# Predictions of a model fitted to DFT for known or invented materials

ML-HSE06 run on YAgTe2 (space group P-421m), Sr on Ag's site (remark: further charges may be stable) finished: (+1/0) thermodynamic transition level above the valence band edge = 1.44 eV
ML-HSE06 run on Np₂PuRb₃S₆ (space group C2/m, monoclinic), Np vacancy (remark: further charges may be stable) finished: (+1/0) thermodynamic transition level above the valence band edge = 0.29 eV
ML-HSE06 run on Y3ScO6 (space group Ia-3), Ni on Sc's site (remark: further charges may be stable) finished: (+1/0) thermodynamic transition level above the valence band edge = 0.98 eV
ML-HSE06 run on AsGeSe (space group Pnna, orthorhombic), Se-site Cl (remark: further charges may be stable) finished: (+1/0) thermodynamic transition level above the valence band edge = 1.57 eV
ML-HSE06 run on MoSeS (space group P-3m1), interstitial H (remark: further charges may be stable) finished: (+1/0) thermodynamic transition level above the valence band edge = 0.93 eV
ML-DD-RSH-CAM run on Nb₄O₁₈SnSr₆ (space group R-3m, rhombohedral), O vacancy (remark: further charges may be stable) finished: (+1/0) thermodynamic transition level above the valence band edge = 4.92 eV
ML-r2SCAN with HSE06 band edges run on Cs₂O₃₆Rb₄Ru₃U₉ (space group R-3m, rhombohedral), O-site C (remark: further charges may be stable) finished: (+1/0) thermodynamic transition level above the valence band edge = 1.25 eV
ML-DD-RSH-CAM run on InO₂Rb (space group R-3m, rhombohedral), Rb self-interstitial (remark: further charges may be stable) finished: (+1/0) thermodynamic transition level above the valence band edge = 4.84 eV
ML-HSE06 run on BaTiF₆ (barium fluorotitanate) (space group R-3m, rhombohedral), Ba-site La (remark: further charges may be stable) finished: (+1/0) thermodynamic transition level above the valence band edge = 5.15 eV
ML-r2SCAN with HSE06 band edges run on Ba₂O₆SrW (space group R-3, rhombohedral), H interstitial defect (remark: further charges may be stable) finished: (+1/0) thermodynamic transition level above the valence band edge = 3.81 eV
ML-r2SCAN with HSE06 band edges run on BaPt₂S₃ (space group P4₁2₁2, tetragonal), Ba-site La (remark: further charges may be stable) finished: (+1/0) thermodynamic transition level above the valence band edge = 2.05 eV
ML-HSE06 run on Sr2CaBN3 (space group P4/mmm), La on Ca's site (remark: further charges may be stable) finished: (+1/0) thermodynamic transition level above the valence band edge = 1.68 eV